Approximate values: calculated results with some random noise added.

Within the approximate DFT-HSE06 approximation, the ε(-1/0) − E_v for Ga on Al's site next to Zn on Al's site in wurtzite AlN (P63mc) takes the value about 1.0 eV.
Approximate DFT-r2SCAN predicts the ε(+2/+4) − E_v for a C–Si defect pair (Cᵢ–Si_C) in 4H-carborundum (remark: Si_C–C_i(+4) has rearranged away from the named sites; Si_C–C_i(+4) may not be converged; Si_C–C_i(+2) has rearranged away from the named sites) to be about 0.65 eV.
With approximate DFT-r2SCAN, the segregation energy per defect for a Σ13(134) GB in copper with a substitutional sulfur solute at the expanded site is -0.4 eV.
The approximate DFT-HSE06 metastable E_c − ε(0/+1) for a N–Li defect pair (NO–LiZn) in wurtzite zinc monoxide is 1.15 eV.
Using approximate r2SCAN+rVV10 with HSE06 band edges, we find that the valence band step from the top layer to the bottom layer for 1L-WSSe/1L-PbI₂ (remark: this method failed a lab check: barrier for holes) is about -1.86 eV.
Turning to a vacancy–vacancy defect pair (VO–VO) in bixbyite diindium trioxide (Ia3̄, #206), the approximate DFT-HSE06 E_c − ε(+2/+4) amounts to 1.41 eV.
Approximate DFT-r2SCAN predicts the site energy when replacing silicon in the second atomic layer of Si₀.₂₅Ge₀.₇₅, with the main interface site taken as zero for substitutional Tl on Ge or Si sites at the Ge/Si₀.₂₅Ge₀.₇₅(001) interface (1.59 x 10^14 cm^-2) (remark: the alloy is an ordered stand-in) to be about 0.11 eV.
Here the solute segregation energy ΔE_seg referenced to a bulk-like site in Ge for substitutional C on Ge or Si sites at the Ge/Si(111) interface (1.95 x 10^14 cm^-2) is given by approximate DFT-HSE06 as -0.25 eV.
Approximate DFT-r2SCAN | the Co Σ27(115) GB with P segregated to the small-volume substitutional site | segregation energy per defect | -0.68 eV
For sample 13 of the S-doped a-Ti₀.₅₀Si₀.₅₀/Si contact (dopant on Si site 12 of the film, coordination shell of 7 Ti), we find the approximate HSE06 with spin–orbit coupling ΔΦ_Bn to be about 0.1 eV.
For the upper bound on the 3D migration barrier of Mn migration by the interstitial mechanism in HfO2 (P21/c, monoclinic, charge +3, unpaired electrons: 4), approximate DFT-r2SCAN yields 2.7 eV.
The approximate DFT-HSE06 result for the E_c − ε(-2/-1) of a F–vacancy defect pair (Fᵢ–V_Ge) in germanium-I is about 0.50 eV.
Within approximate r2SCAN+rVV10 with HSE06 band edges, the conduction band step from the substrate to the film for ferroelectric orthorhombic HfO₂ (100) on top of SbI₃ (101̄1) comes to 1.3 eV.
Method: approximate DFT-HSE06; property: E_bind for neutral defects (isolated defects minus complex); structure: a vacancy–Na defect pair (VCd–NaCd) in sphalerite-type cadmium(II) telluride; value: about 0.12 eV.
Approximate DFT-HSE06 migration barrier in the (0 0 1) plane for Fᵢ migration in hexagonal lanthanum sesquioxide (P3̄m1, #164, singly negative): about 0.5 eV.
In this work, the valence band step from the top layer to the bottom layer for 1L-GeBi₂Te₄/1L-WSi₂N₄ (remark: this method failed a lab check: barrier for holes) at the approximate r2SCAN+rVV10 with HSE06 band edges level is -0.49 eV.
